Estimates for ideal, clean interfaces

Q: What does surrogate r2SCAN+rVV10 give for the PrOI(001) [P4/nmm]/SrZn2P2(10-11) [P-3m1] interface?
A: The work of separation is 0.25 J/m².

Task: estimate the surrogate r2SCAN+rVV10 result for the K3OI(110) [Pm-3m]/SnTe(100) [Fm-3m] interface.
Answer: work of separation 0.28 J/m²

Task: estimate the surrogate r2SCAN+rVV10 result for the ScNiBi(110) [F-43m]/GaP(110) [F-43m] interface.
Answer: work of separation 1.42 J/m²

Q: What does surrogate r2SCAN+rVV10 give for the Ni3P(100) [I-4]/MoSi2(001) [I4/mmm] interface?
A: The work of separation is 3.59 J/m².

Task: estimate the surrogate r2SCAN+rVV10 result for Immm Nb3B4(001) on R-3 Y6WO12(01-12) (remark: this method failed a lab check: work of separation).
Answer: work of separation 1.94 J/m²

Task: estimate the surrogate r2SCAN+rVV10 result for the Ta(111) [Im-3m]/SnO2(100) [P42/mnm] interface (remark: this method failed a lab check: work of separation).
Answer: work of separation 4.21 J/m²

Task: estimate the surrogate r2SCAN+rVV10 result for the ThGe(100) [Fm-3m]/CuPN2(101) [I-42d] interface (remark: this method failed a lab check: work of separation).
Answer: work of separation 2.85 J/m²

Task: estimate the surrogate r2SCAN+rVV10 result for the VRh3(100) [Pm-3m]/Tc(0001) [P63/mmc] interface.
Answer: work of separation 5.38 J/m²